1. C2/m PaOBr₃(101̄) covered by Fm3̄m NaBr(100): ML-r²SCAN+rVV10 with HSE06 band edges Ev(NaBr) - Ev(PaOBr₃) 0.38 eV
2. Ni in Fm-3m, dilute Hf solute: ML-DFT-r2SCAN solution energy relative to the elemental solute -1.00 eV
3. Sn₇NbW₈O₃₂ (tin niobium tungsten oxide) in P1: ML-DFT-HSE06 predicted band gap Eg 1.01 eV
4. SiO(SO₃) in Pna2₁: an ML model of an optimally tuned hybrid with spin-orbit coupling predicted band gap Eg 8.96 eV
5. TlCoF₅ (thallium cobalt fluoride) in C2/c: ML-DFT-HSE06 predicted band gap Eg 1.95 eV
6. C2/m MgMoO₄(010) on a F4̄3m ZnSe(110) substrate: ML-r²SCAN+rVV10 (remark: this method failed a lab check) work of separation (WoS) 0.28 J m⁻²
7. MgLa₄O₇ (magnesium lanthanum oxide) in Cmcm, at 300 K: ML-r²SCAN+U phonon thermal conductivity of the isotopically pure crystal 2.56 W m-1 K-1
8. NaC4 in Immm: ML-r²SCAN+rVV10, quasi-harmonic to first order mean linear thermal expansion coefficient at 300 K from r2SCAN 23.6 ppm/K